Values estimated by a neural network for real and hypothetical materials (not calculations).

triclinic Bi8Cu2GaMg5Ca2 [P1]; ML-r²SCAN; predicted energy gap: 0.0 eV
YIn4N5 [Cmc21]; ML-r²SCAN; effective mass of electrons: 0.12 m_0
cubic RuS2(100)/cubic YN(100) heterojunction; ML-r2SCAN+rVV10 with HSE06 band edges; valence band offset ΔEv (positive if lower in the substrate): -1.1 eV
monoclinic scandium(III) telluride (Sc2Te3) [P2_1/m], (100)-oriented surface, from the bulk band edges; ML-HSE06; ionization potential (IP): 5.4 eV
amorphous Nb37In31Ga25Ge7 oxide; ML-r2SCAN+rVV10 (remark: a learned potential made the glass); energy of formation from the elements: -2.3 eV per atom
monoclinic MgCaCl4 [P2/c], temperature: 300; ML-r²SCAN; κL (avg., isotopically pure, 300 K, r2SCAN-BTE): 1.7 W/mK
crystalline BaVN2 on amorphous Al2O3; ML-r²SCAN (remark: a learned potential made the glass; this method failed a lab check); effective work function of the metal on the dielectric: 3.3 eV
CsCl-type VTc(110)/t-HfO2(101) interface, fit 2; ML-r2SCAN+rVV10 with HSE06 band edges (remark: this method failed a lab check); n-type Schottky barrier height: 2.1 eV